CrFe2Pd [Fm-3m, No. 225]
functional: ML-DFT-r2SCAN
shear modulus: 62 GPa

69.5Ga2O3·30.5SiO2 glass
functional: ML-r2SCAN with HSE06's shift
remark: a learned potential made the glass; this method failed a lab check
estimated Tauc gap: 3.7 eV

(111) FeH2Li surface [P4/mmm, No. 123]
functional: ML-DFT-PBEsol
surface energy: 1.0 J/m²

Al6BiCa [Pmm2, No. 25]
functional: ML-DFT-r2SCAN
energy of formation: -0.1 eV per atom

(0001) CsK4NaP2 surface [R-3m, No. 166]
functional: ML-DFT-r2SCAN
ionization potential: 1.6 eV

KMoO4 [C2/m, No. 12], Ta_Mo center
functional: ML-r2SCAN with HSE06 band edges
remark: further charges may be stable
transition level above valence band (0/-1): 2.2 eV

amorphous C51Si34W15 oxide
functional: ML-r2SCAN with HSE06's shift
remark: a learned potential made the glass; this method failed a lab check
estimated Tauc gap: 4.6 eV

amorphous CuSiO3/GaN interface
functional: ML-r2SCAN with hybrid band edges
remark: a learned potential made the glass; this method failed a lab check
electron barrier: 2.0 eV

B4Cr2VW3 [Amm2, No. 38]
functional: ML-DFT-r2SCAN
energy of formation: -0.5 eV per atom

(11-20) NaO6ScTi2 surface [R-3, No. 148]
functional: ML-DFT-r2SCAN
ionization potential: 7.1 eV

Gd3YTi4Ga4O20 [Pmn21], carriers: electrons
functional: ML-HSE06 with spin-orbit coupling where it matters, over all directions
mean electron mass: 2.5 electron masses

Ag(001)–NaCl(110) interface
functional: ML-r2SCAN+rVV10
remark: this method failed a lab check
work of separation: 0.5 J/m²